Surrogate-model predictions

When trigonal CaZn2P2(0001)/cubic PbS(100) is calculated with ML-r2SCAN+rVV10 (remark: this method failed a lab check), the work of separation is 0.72 J/m². When cubic CrGe2O6Sb [Fm-3m] is calculated with ML-r2SCAN+U, the m_e* is 0.92 m_0. When rhombohedral gadolinium indium oxide Gd3InO6 [R-3] is calculated with ML-HSE06, on the structure from r2SCAN+rVV10, the electronic contribution to the dielectric constant is 3.80. When a-Ni42Zr30Al8Si20 (at.%) is calculated with ML-r2SCAN meta-GGA (remark: a learned potential made the glass), the density is 6.71 g/cm^3. When Fm-3m Pd(100) on P42/mnm GeO2(100) is calculated with ML-r2SCAN+rVV10 (remark: this method failed a lab check), the work of separation is 1.01 J/m². When LaY3Ti4Ga4 [I4/mmm] is calculated with ML-DFT (PBEsol), the predicted band gap is 0.00 eV. We ran ML-r2SCAN+rVV10 on a (102)-oriented orthorhombic lithium strontium bismuth selenide LiSr4BiSe3 surface [Pnma] and found that its valence band maximum below the vacuum level is 3.48 eV. We ran ML-r2SCAN+rVV10 with HSE06 band edges on hexagonal ZnO(0001)A on tetragonal BaTiO3(100), lattice match 2 and found that its E_v(ZnO) - E_v(BaTiO3) is 0.00 eV.